crystal  symmetry  case  theory  remark  result
Sr2Sc2O5  #164  -  ML-DFT-r2SCAN  -  bulk modulus 109 GPa
ordered AgAlTe1.5Se0.5  #5  V(Se), Δμ at the growth limit of lowest defect ΔHf  ML-r²SCAN+rVV10 with HSE06 band edges  further charges may be stable  formation energy with Fermi level in mid gap 1.88 eV
In2WO6  #150  O and In on each other's sites, charge: 0  ML-DFT-r2SCAN  -  energy to exchange two nearby atoms 8.09 eV
ordered GaAs0.75P0.25  #215  P(Ga)  ML-DD-RSH-CAM  further charges may be stable  transition level above valence band (+1/0) 1.08 eV